Note: every value here is a machine-learned estimate of the named method's result; none was calculated or measured. Some random noise has been added.

Based on ML-estimated r2SCAN, the bulk-to-interface transfer energy (dopant energy at the best interface site minus that in the semiconductor) for beryllium substituting for Si at the interface of TaB2 on Si(100) (remark: an idealized interface) is estimated at -1.1 eV.
With the ML-estimated r2SCAN functional, the segregation energy per dopant atom for Pt2Si (ThH2 type) on Si(110) with an extra fluorine atom between lattice sites at the interface (remark: an idealized interface) works out to -1.12 eV.
For reference, the ML-estimated r2SCAN segregation energy (negative when the best interface site is more stable than a site inside the semiconductor) for boron on the Si sublattice at an interface site in the Ag (fcc)/SiGe(100) stack (remark: an idealized interface) is 0.2 eV.
Evaluating the minimum segregation energy (interface minus semiconductor interior, at the most favourable site) for the manganese interstitial at the interface of LaSn3 (relaxed from COD 5910073) on Si(110) (remark: an idealized interface) with ML-estimated r2SCAN gives about -2.04 eV.
For Ca (fcc) on Si(111) with one silver atom in an interstitial position at the interface (remark: an idealized interface), the dopant segregation energy expected from ML-estimated r2SCAN is about -2.76 eV.
For a single germanium atom replacing Si where LaOs2 meets Si(111) (remark: an idealized interface), the ML-estimated r2SCAN segregation energy (best interface site versus semiconductor bulk, negative values favour pile-up) is about -0.1 eV.
Question: For the O_i defect at the interface of amorphous Ti0.8Si0.2O2 on SiGe(100) (remark: an idealized interface; a learned potential made the glass), what is the dopant segregation energy in ML-estimated r2SCAN? Answer: -1.09 eV.
The ML-estimated r2SCAN minimum segregation energy (interface minus semiconductor interior, at the most favourable site) for the Er5Si3/Ge(111) interface with phosphorus occupying one Ge site (remark: an idealized interface) is -2.1 eV.
In the case of selenium substituting for Si at the ScNi2Ga (relaxed from COD 1523490)/Si(100) interface (remark: an idealized interface), the solute segregation energy (energy with the dopant at its preferred interface site less that with it in the semiconductor) from ML-estimated r2SCAN is about -2.1 eV.
ML-estimated r2SCAN predicts the interface segregation energy (lowest-energy interface site minus semiconductor bulk site) for the H_i defect sitting between the Ti3Rh5 (relaxed from COD 1523696) film and the Si(111) surface (remark: an idealized interface) to be about -0.7 eV.
Question: For an interstitial chromium atom at the boundary between Ge(110) and a film of ScSi (remark: an idealized interface), what is the segregation energy (energy change on moving the dopant from inside the semiconductor to its most stable interface site) in ML-estimated r2SCAN? Answer: about -2.3 eV.
Our ML-estimated r2SCAN estimate of the segregation energy (energy change on moving the dopant from inside the semiconductor to its most stable interface site) for the S_i defect sitting between the Pd (fcc) film and the Si(110) surface (remark: an idealized interface) is -2.0 eV.
